Tc (10-11)/YInO₃ (11-20) contact by ML-r2SCAN+rVV10 with HSE06 band edges (remark: this method failed a lab check) -> electron Schottky barrier 0.19 eV